Machine-learning estimates, not calculations

ML-predicted r2SCAN+rVV10 run on hexagonal TaSi2(0001) on rhombohedral Ni3S2(01-12) finished: work of separation (WoS) = 3.6 J/m^2